Provenance: each value below was estimated by a machine-learned model emulating the named method, and none was calculated or measured. Some random noise has been added.

For Cd on Ge's site next to interstitial Pt in zinc-blende SiGe (F-43m, an ordered alloy), the binding energy E$_{b}$ (energy cost of separating the pair) for neutral pair from neutral constituents at the ML-estimated HSE06 level of theory is 1.9 eV.
The E_bind for neutral pair from neutral constituents (positive = bound) for Pd on Ge's site next to interstitial Co in diamond-cubic Ge (Fd-3m), according to ML-estimated HSE06, is 1.3 eV.
Note that the ML-estimated HSE06 binding energy (positive if they attract) (between neutral defects) for a substitutional manganese impurity next to a substitutional molybdenum impurity in germanium (Ge) is about 2.1 eV.
[ML-estimated HSE06] The pair binding energy (positive if bound) for neutral pair from neutral constituents for a pair made of a substitutional iron dopant and a substitutional zirconium dopant (FeSi–ZrSi) in elemental silicon-I is 1.7 eV.
Note on a barium–manganese defect pair (Ba_Si–Mn_Si) in zinc-blende SiGe (F4̄3m, an ordered alloy): binding energy for neutral pair from neutral constituents (energy cost of separating the pair) with ML-estimated HSE06 is 1.26 eV.
Estimated incremental binding energy (separate cluster and interstitial minus the combined complex, all neutral) for a single Cl interstitial attached to a monovacancy with four Ga substituted in its first shell in diamond cubic Si (Fd-3m, #227) (ML-estimated HSE06): 5.3 eV.
System: a defect pair of carbon in an interstitial position and aluminum in an interstitial position (Cᵢ–Alᵢ) in zinc-blende Si₀.₅Ge₀.₅ (an ordered alloy); functional: ML-estimated HSE06; association energy (neutral defects, energy cost of separating the pair): 2.37 eV.
Checked the ML-estimated HSE06 binding energy (positive if they attract) (between neutral defects) for a substitutional In impurity next to a substitutional F impurity in diamond-cubic Ge (Fd-3m, cubic) and got 1.51 eV.
Within the ML-estimated HSE06 approximation, the capture energy (drop in energy on adding one neutral interstitial to the neutral cluster) for a single Li interstitial trapped by the Se3V complex in silicon (Si) takes the value 1.9 eV.
With ML-estimated HSE06, the interstitial detachment energy (cost of moving the added interstitial far from the cluster, all species neutral) for Co at an interstitial site held at the Si4V complex in α-germanium is 4.3 eV.
The ML-estimated HSE06 number for the pairing energy (neutral pair from neutral constituents, isolated defects minus complex) of a pair made of Fe at an interstitial site and Zr at an interstitial site in diamond cubic Si (Fd-3m, no. 227) is 1.0 eV.
ML-estimated HSE06 predicts the binding energy (positive if they attract) (between neutral defects) for Na in an interstitial position adjacent to a Ni substitutional on Ge in zinc-blende GeSi (ordered mixed crystal) to be 1.40 eV.
We consider a tungsten substitutional on germanium complexed with a ruthenium substitutional on silicon (W_Ge–Ru_Si) in zinc-blende SiGe (an ordered alloy), for which the ML-estimated HSE06 binding energy (positive if they attract) (between neutral defects) is 1.1 eV.
For reference, the ML-estimated HSE06 total vacancy-dopant binding energy for a cluster of two Sb and two Sn substituted next to a vacancy in germanium (Ge) (remark: all defects neutral) is 4.1 eV.
Next is Fe on Ge's site next to La on Ge's site in zinc-blende SiGe (F-43m, an ordered alloy), where ML-estimated HSE06 puts the binding energy of the complex for neutral pair from neutral constituents (positive means attraction) at about 1.3 eV.
At the ML-estimated HSE06 level, the binding energy for neutral pair from neutral constituents (isolated defects minus complex) for sodium on a lattice site paired with a niobium interstitial defect (Na_Si–Nb_i) in diamond cubic Si (#227) is 2.64 eV.
The binding energy of the complex (energy released on pairing) for neutral pair from neutral constituents for a tantalum–barium defect pair (Ta_Si–Ba_Ge) in zinc-blende SiGe (modeled as an ordered alloy), according to ML-estimated HSE06, is 3.3 eV.
